Surrogate-model predictions

m-HfO2, Ti on Hf's site next to interstitial Cr; estimated HSE06 (remark: shallow levels aren't counted); -1/-2 level, VBM-referenced 5.11 eV
α-quartz SiO2, Sb substituting for Si and an extra H atom between lattice sites on neighbouring sites; estimated HSE06; energy released by the reaction Sb_Si(+1) + H_i(+1) → Sb_Si–H_i(+2) -1.14 eV
ceria (CeO2) (Fm-3m), Sn on Ce's site next to interstitial H; ML-HSE06 (remark: shallow levels aren't counted); 0/-1 transition level relative to the CBM (downward) 0.24 eV
baddeleyite (ZrO2), Ge_Zr-P_Zr pair; surrogate HSE06 (remark: shallow levels aren't counted); -1/-3 level below the conduction band minimum 0.75 eV
4H-SiC, Be interstitial paired with a Ni interstitial; ML-HSE06; binding energy (positive if they attract) (between neutral defects) 0.74 eV
diamond, Sb_C substitution next to a carbon atom at an interstitial site; surrogate HSE06; energy gain upon Sb_C(+1) + C_i(0) → Sb_C–C_i(+1) 1.64 eV
sapphire (Al2O3), Ta on the Al sublattice paired with one C atom in place of a host O atom at nearest-neighbour distance; ML-predicted HSE06; binding energy (positive if they attract) (C_O(+3) + Ta_Al(+2) → C_O–Ta_Al(+5)) -1.74 eV
B4 ZnO, complex of substitutional Be on the Zn site and Al on the Zn sublattice at nearest-neighbour separation; ML-HSE06; fixed-charge binding energy (q = +1) -0.02 eV
β-Ga2O3, Na_Ga-H_i complex; estimated HSE06; neutral-state association energy 4.17 eV
wurtzite GaN, Ti_Ga-Li_i complex; ML-HSE06; binding energy (positive if they attract) (between neutral defects) 0.16 eV
zinc-blende CdTe, F on the Te sublattice immediately neighbouring substitutional In on the Cd site; ML-HSE06; binding energy at E_F = mid-gap -0.17 eV
α-quartz GeO2 (P3121), Si on O's site next to Ti on Ge's site; ML-HSE06 (remark: shallow levels aren't counted); 0/-1 ionization level above the VBM 4.01 eV
diamond cubic Si (Fd-3m), nearest-neighbour pair of substitutional In on the Si site and the Ag-on-Si substitution; ML-estimated HSE06; binding energy (positive if they attract) (Ag_Si(+1) + In_Si(-1) → Ag_Si–In_Si(0)) 1.37 eV
hexagonal La2O3, C_La-F_O pair; estimated HSE06; complex binding energy for total charge -4 1.27 eV
In0.5Ga0.5As, with In and Ga in alternate (001) planes (the real alloy is mostly random), Ca_In-V_In complex; ML-predicted HSE06; binding energy associated with Ca_In(-1) + v_In(-1) → Ca_In–v_In(-2) 0.03 eV
wurtzite AlN, nearest-neighbor pair of interstitial C and a Sb_Al substitution; ML-estimated HSE06 (remark: shallow levels aren't counted); transition level above valence band (0/-2) 4.64 eV